MgMn3GaAgTe6 (Pm) by ML-DFT (r2SCAN) => estimated band gap 0.49 eV
As5Se2 (I4/mmm, #139) by ML-vdW-DF-cx => estimated band gap 0.00 eV